Rough figures, taken from calculations and perturbed at random

## 4H-SiC, vacancy–B complex (V_C–B_Si)
approximate hybrid DFT (HSE06) results
binding energy (positive if they attract) (Fermi level at the valence band's top): 2.23 eV

## GaN, Be–Mn complex (Be_i–Mn_Ga)
approximate hybrid DFT (HSE06) results
binding energy (positive if they attract) (Mn_Ga(0) + Be_i(+2) → Mn_Ga–Be_i(+2)): 0.26 eV

## sapphire (Al2O3), Y–Hf complex (Y_Al–Hf_Al)
approximate hybrid DFT (HSE06) results
binding energy (positive if they attract) (Hf_Al(+1) + Y_Al(0) → Hf_Al–Y_Al(+1)): 0.04 eV

## monoclinic HfO2 (P21/c), Ti–Sc complex (Ti_Hf–Sc_Hf)
approximate hybrid DFT (HSE06) results
binding energy (positive if they attract) (Sc_Hf(0) + Ti_Hf(0) → Sc_Hf–Ti_Hf(0)): 0.31 eV

## ordered Hf0.5Zr0.5O2 (Pc), Ta–La complex (Ta_Hf–La_Zr), compositionally ordered alloy
approximate hybrid DFT (HSE06) results
binding energy (positive if they attract) (La_Zr(-1) + Ta_Hf(+1) → La_Zr–Ta_Hf(0)): -0.12 eV

## Si, O–Se complex (O_i–Se_Si)
approximate hybrid DFT (HSE06) results
binding energy (positive if they attract) (Se_Si(0) + O_i(0) → Se_Si–O_i(0)): 0.08 eV